Estimated by a model fitted to DFT

hexagonal germanium(IV) oxide, hafnium-titanium pair (HfGe–TiGe) | ML-HSE06 | complex binding energy (Hf_Ge^{×} + Ti_Ge^{×} → (Hf_Ge–Ti_Ge)^{×}, positive if bound) 0.05 eV
AlN (aluminium nitride), titanium-cobalt pair (Ti_Al–Co_i) | ML-HSE06 | complex binding energy (Ti_Al^{•} + Co_i^{••} → (Ti_Al–Co_i)^{•••}, positive if bound) -1.16 eV
monoclinic hafnium(IV) oxide (space group P21/c), arsenic-vacancy pair (AsHf–VHf) | ML-HSE06 | complex binding energy (As_Hf′ + V_Hf′′′′ → (As_Hf–V_Hf)′′′′′, positive if bound) -0.1 eV
monoclinic zirconium(IV) oxide, barium-carbon pair (BaZr–CO) | ML-HSE06 | complex binding energy (n-type limit, E_F = E_c, positive if bound) -1.47 eV
Ge (germanium), phosphorus-nickel pair (P_Ge–Ni_i) | ML-predicted HSE06 | complex binding energy (neutral defects, positive if bound) 0.02 eV
MgO (magnesium monoxide), sodium-copper pair (Na_Mg–Cu_i) | ML-predicted HSE06 | complex binding energy (Na_Mg′ + Cu_i^{••} → (Na_Mg–Cu_i)^{•}, positive if bound) 1.07 eV
cubic diindium trioxide, nitrogen-titanium pair (NO–TiIn) | estimated HSE06 | complex binding energy (N_O′ + Ti_In^{•} → (N_O–Ti_In)^{×}, positive if bound) 0.55 eV
ordered Hf0.5Zr0.5O2 (space group Pc), iron-scandium pair (FeZr–ScHf), an ordered alloy | ML-predicted HSE06 | complex binding energy (Fe_Zr^{×} + Sc_Hf′ → (Fe_Zr–Sc_Hf)′, positive if bound) 0.14 eV
alpha-Al2O3 (space group R-3c), Li on Al's site next to interstitial H | ML-predicted HSE06 | complex binding energy (Li_Al^{•} + H_i^{•} → (Li_Al–H_i)^{••}, positive if bound) 0.62 eV
InP (indium monophosphide), arsenic-nitrogen pair (AsP–NP) | estimated HSE06 | complex binding energy (n-type limit, E_F = E_c, positive if bound) 0.05 eV
cassiterite (tin(IV) oxide), gallium-lanthanum pair (GaSn–LaSn) | estimated HSE06 | complex binding energy (Ga_Sn′ + La_Sn^{×} → (Ga_Sn–La_Sn)′, positive if bound) 0.7 eV
zinc-blende Si0.5Ge0.5 (space group F-43m), iodine-cobalt pair (I_Si–Co_i), an ordered alloy | ML-estimated HSE06 | complex binding energy (neutral defects, positive if bound) 0.82 eV
α-quartz silicon(IV) oxide, calcium-hydrogen pair (Ca_Si–H_i) | ML-HSE06 | complex binding energy (Ca_Si^{•} + H_i^{•} → (Ca_Si–H_i)^{••}, positive if bound) 1.09 eV
cubic boron monoarsenide, tin-hydrogen pair (Sn_B–H_i) | estimated HSE06 | complex binding energy (Sn_B^{•} + H_i^{×} → (Sn_B–H_i)^{•}, positive if bound) 0.16 eV
α-SnO (space group P4/nmm), Fe on Sn's site next to S on O's site | surrogate HSE06 | complex binding energy (Fe_Sn^{×} + S_O^{×} → (Fe_Sn–S_O)^{×}, positive if bound) 0.13 eV
β-Ga2O3 (space group C2/m), K on Ga's site next to Ti on Ga's site | ML-predicted HSE06 | complex binding energy (K_Ga′′ + Ti_Ga^{•} → (K_Ga–Ti_Ga)′, positive if bound) 1.16 eV
IGZO (InGaZnO₄) (space group #10), pair made of Fe substituting for Zn and K substituting for Zn, compositionally ordered alloy | ML-predicted HSE06 | complex binding energy (Fe_Zn^{•} + K_Zn^{×} → (Fe_Zn–K_Zn)^{•}, positive if bound) 0.42 eV
zircon (ZrSiO4), hafnium-copper pair (Hf_Si–Cu_i) | ML-HSE06 | complex binding energy (Hf_Si^{×} + Cu_i^{••} → (Hf_Si–Cu_i)^{••}, positive if bound) 0.24 eV
2H-tungsten(IV) selenide (space group P63/mmc), lanthanum-molybdenum pair (LaW–MoW) | estimated HSE06 | complex binding energy (La_W′ + Mo_W^{×} → (La_W–Mo_W)′, positive if bound) -0.07 eV
GaAs (gallium monoarsenide), lanthanum-sulfur pair (LaGa–SAs) | surrogate HSE06 | complex binding energy (La_Ga^{×} + S_As^{•} → (La_Ga–S_As)^{•}, positive if bound) 0.37 eV
h-BN (space group P63/mmc), Mg on B's site next to a vacancy of B | estimated HSE06 | complex binding energy (Mg_B′ + V_B′′ → (Mg_B–V_B)′′′, positive if bound) 0.4 eV
beta-trisilicon tetranitride (space group P63/m), gallium-vacancy pair (GaSi–VN) | ML-HSE06 | complex binding energy (E_F = E_v + E_g/2, positive if bound) 1.72 eV
GaN (gallium mononitride), gallium-potassium pair (Ga_i–K_i) | surrogate HSE06 | complex binding energy (neutral defects, positive if bound) 0.28 eV
cubic yttrium sesquioxide (space group Ia-3), silicon-lithium pair (Si_Y–Li_i) | ML-predicted HSE06 | complex binding energy (Si_Y′ + Li_i^{×} → (Si_Y–Li_i)′, positive if bound) 1.35 eV
rutile TiO2 (space group P42/mnm), interstitial Co next to interstitial N | ML-estimated HSE06 | complex binding energy (neutral defects, positive if bound) 1.52 eV
molybdenite (moly disulfide) (space group P63/mmc), sulfur-tantalum pair (SMo–TaMo) | ML-estimated HSE06 | complex binding energy (S_Mo^{×} + Ta_Mo′ → (S_Mo–Ta_Mo)′, positive if bound) 0.17 eV
wurtzite BeO (space group P63mc), Si on Be's site next to interstitial F | estimated HSE06 | complex binding energy (Si_Be^{×} + F_i′ → (Si_Be–F_i)′, positive if bound) 1.23 eV
cuprite (red copper oxide), chlorine-nitrogen pair (ClO–NO) | ML-predicted HSE06 | complex binding energy (neutral defects, positive if bound) 1.26 eV
4H-carborundum, tellurium-carbon pair (Te_Si–C_i) | surrogate HSE06 | complex binding energy (Te_Si^{•} + C_i^{×} → (Te_Si–C_i)^{•}, positive if bound) 1.17 eV
CdTe (cadmium(II) telluride), zirconium-hydrogen pair (Zr_Cd–H_i) | ML-predicted HSE06 | complex binding energy (Zr_Cd^{••} + H_i′ → (Zr_Cd–H_i)^{•}, positive if bound) 1.14 eV
rhombohedral LaAlO3 (space group R-3c), W on La's site next to Y on Al's site | ML-HSE06 | complex binding energy (W_La^{•} + Y_Al^{×} → (W_La–Y_Al)^{•}, positive if bound) 0.37 eV
CuAu-I ordered InGaAs2 (space group P-4m2), Al on Ga's site next to Be on Ga's site, an ordered alloy | ML-HSE06 | complex binding energy (neutral defects, positive if bound) -0.02 eV